Predictions of a model fitted to DFT for possibly hypothetical materials (not simulated directly)

Within ML-r2SCAN+U, a neutral Li vacancy in Cs4KLiCo2F12 (R-3m) (Li-rich) is found to have a defect formation energy of 6.16 eV.

amorphous silicon tantalum scandium oxide (Ta/(Si+Ta+Sc) = 0.23, Sc/(Si+Ta+Sc) = 0.14) was studied in ML-r²SCAN (remark: a learned potential made the glass), where its formation energy equals -3.01 eV/atom.

Zr$_{3}$Ni$_{4}$C$_{2}$(10$\bar{1}$4) surface (R$\bar{3}$m, no. 166) was studied in an ML model of the study of adsorption in HSE06+D4 (starting from r2SCAN's structures), where its adsorption energy of O by HSE06+D4 equals -2.29 eV.

Within ML-r²SCAN, NiSe (P63/mmc) (remark: without LO-TO splitting) is found to have a top optical phonon of 224 cm⁻¹.

Within ML-r2SCAN+rVV10, As$_{2}$Se$_{2}$S (P2$_{1}$/c, no. 14) (T/K = 300) is found to have an isotopically pure lattice thermal conductivity of 1.95 W/(m K).

Within ML-r²SCAN, TiV$_{8}$Sn$_{3}$O$_{28}$ (P2$_{1}$/c, no. 14) (T/K = 300) is found to have an isotopically pure lattice thermal conductivity of 1.82 W/(m K).

Within ML-r²SCAN, Sc3Zr5Ga2C5Br (R3) is found to have an estimated band gap of 0.00 eV.

Zn3Ta on amorphous ZrO2 with 2 O/nm² between them was studied in ML-r²SCAN (remark: a learned potential made the glass), where its unrelaxed work of separation equals 2.28 J/m².